A fitted model's guesses (not calculations).

| crystal | symmetry | functional | estimated band gap [eV] |
|---|---|---|---|
| CsPaTe₃ | Pm3̄m | ML-HSE06 | 0.88 |
| SrInO(LuO3) | R3 | ML-HSE06 | 3.95 |